Rough figures, taken from calculations and perturbed at random.

The short answer is that the approximate HSE06 E<sub>mig</sub> within the (0 0 1) plane for Na migration by the interstitial mechanism in WSe2 (P63/mmc, bulk 2H, charge +1) (remark: r2SCAN's barrier changed by -0.11 eV from the smaller supercell to the larger, so it may not be converged in the cell's size) is 1.2 eV.
Based on approximate r2SCAN, the interfacial segregation energy relative to bulk GaN for substitutional O on the N site at the AlN/GaN(0001) interface (sheet concentration of 0.71×10¹⁴ atoms/cm²) is estimated at about 0.27 eV.
For interstitial F diffusion in rutile stannic oxide (+1 charge state), approximate r2SCAN gives the upper limit of the migration energy for three-dimensional diffusion as 1.90 eV.
For a Σ11(113) cobalt grain boundary containing interstitial nitrogen at position 1 in a 2-fold supercell, the segregation energy normalized by the number of defects at the approximate r2SCAN+rVV10 (Ansatz, mesh ang: 32) level of theory is about -1.10 eV.
Here the E(Si site, 6th atomic layer of Si) − E(main interface site) for B in place of Ge or Si at the interface of Si0.5Ge0.5 on Si(001) (1.69×10¹⁴ per cm²) (remark: the alloy is an ordered stand-in) is given by approximate r2SCAN as 0.2 eV.
Based on approximate HSE06 with spin–orbit coupling, the segregation energy E<sub>seg</sub> from the bulk for Sb for Si in the film (site 5, with 6 Ti and 2 Si as neighbours) at a contact of amorphous Ti0.50Si0.50 on Si, sample 23 is estimated at -0.08 eV.
The value we adopt for the approximate HSE06 (VASP, unrelaxed, k points: 2) segregation energy E<sub>seg</sub> from the bulk of silicon contacted by amorphous Co<sub>0.50</sub>Si<sub>0.50</sub> (sample 2) with P in place of Si at site 1 of plane 2 (4 neighboring Si atoms) is -1.10 eV.
Density functional theory with approximate HSE06 puts the interfacial segregation energy relative to bulk GaAs for In<sub>0.25</sub>Ga<sub>0.75</sub>As on GaAs(001) with F incorporated interstitially at the interface (sheet concentration of 1.56×10¹⁴ atoms/cm²) at -0.17 eV.
As for a Si<sub>1−x</sub>Ge<sub>x</sub> (x = 0.875)/Ge heterostructure on Ge(110), the barrier height for holes going from Si<sub>0.125</sub>Ge<sub>0.875</sub> to Ge with approximate HSE06 with spin–orbit coupling comes out at -0.15 eV.
